# Learned estimates of DFT results for possibly hypothetical materials (not first-principles results)

ML-r2SCAN+rVV10 with HSE06 band edges predicts that cation-ordered rock-salt Li3NbO4(100)/tetragonal SrMoO4(001) has a valence offset (film less substrate) of 0.65 eV.